# Properties predicted by machine learning for real and hypothetical materials (not first-principles results)

compound & symmetry & case & theory & remark & result \\
\hline
Pt$_3$Mo–a-SiO$_2$ interface & - & - & ML-DFT (r2SCAN) & a learned potential made the glass & work of adhesion W$_{ad}$ for rigid separation 0.62 J m⁻² \\
nickel monoaluminide (NiAl) & P4/mmm, #123 & (100)-oriented surface & ML-DFT (r2SCAN) & - & WF 4.33 eV \\
Nb$_2$CuAs & Amm2, #38 & - & ML-DFT (r2SCAN) & - & ω$_p$ 3.02 eV \\
NbC(100)/PbO(100) interface & - & - & ML-r2SCAN+rVV10 with HSE06 band edges & this method failed a lab check & Schottky barrier height for electrons 0.54 eV \\